Rough figures, taken from calculations and perturbed at random

| compound | space group | system | functional | remark | result |
|---|---|---|---|---|---|
| baddeleyite (ZrO$_2$) | - | pair made of Cl replacing O and Sr replacing Zr (Cl$_{\mathrm{O}}$–Sr$_{\mathrm{Zr}}$) | approximate HSE06 | the host may rearrange around Cl_O(+3); the host may rearrange around Sr_Zr(0) | association energy for (Cl$_{\mathrm{O}}$–Sr$_{\mathrm{Zr}}$)[3+] formed from Cl$_{\mathrm{O}}$[3+] + Sr$_{\mathrm{Zr}}$[0] (energy cost of separating the pair) 1.26 eV |
| AlN | - | pair made of Hf replacing Al and the N self-interstitial (Hf$_{\mathrm{Al}}$–N$_{\mathrm{i}}$) | approximate HSE06 | - | association energy for (Hf$_{\mathrm{Al}}$–N$_{\mathrm{i}}$)[2+] formed from Hf$_{\mathrm{Al}}$[+] + N$_{\mathrm{i}}$[+] (energy cost of separating the pair) -0.68 eV |
| MgO | - | pair made of Ga replacing Mg and Ga replacing Mg (Ga$_{\mathrm{Mg}}$–Ga$_{\mathrm{Mg}}$) | approximate HSE06 | - | association energy for neutral pair from neutral constituents (energy cost of separating the pair) 0.81 eV |
| corundum Al$_2$O$_3$ | - | diffusion of Al-site Ca via Al vacancies, q=-4 | approximate r2SCAN | 2 of the search's elastic bands or relaxations gave no result, which could hide a lower path; The guest and the vacancy have formal charges of one sign, so they may repel, and be kept together only by the definition | barrier to migration along the (0 0 1) plane 2.46 eV |
| polar orthorhombic HfO$_2$ | - | Au$_{\mathrm{i}}$ migration, q=+3 | approximate HSE06 | - | migration energy (E$_m$) parallel to [0 0 1] 2.54 eV |
| cubic diamond (C) | - | pair made of a Be substitutional and a H interstitial (Be$_{\mathrm{C}}$–H$_{\mathrm{i}}$) | approximate HSE06 | - | association energy for neutral pair from neutral constituents (energy cost of separating the pair) 3.6 eV |
| bixbyite In$_2$O$_3$ | Ia$\bar{3}$ | pair made of Si replacing In and a H interstitial (Si$_{\mathrm{In}}$–H$_{\mathrm{i}}$) | approximate HSE06 | - | association energy for Fermi energy at mid-gap (energy cost of separating the pair) -0.18 eV |
| 4H-SiC | - | pair made of Mg replacing Si and the Si vacancy (Mg$_{\mathrm{Si}}$–V$_{\mathrm{Si}}$) | approximate HSE06 | Mg_Si–v_Si(-2) can rearrange into a lower defect; Mg_Si–v_Si can rearrange into a lower defect; v_Si can rearrange into a lower defect | association energy for (Mg$_{\mathrm{Si}}$–V$_{\mathrm{Si}}$)[2−] formed from Mg$_{\mathrm{Si}}$[2−] + V$_{\mathrm{Si}}$[0] (energy cost of separating the pair) 0.07 eV |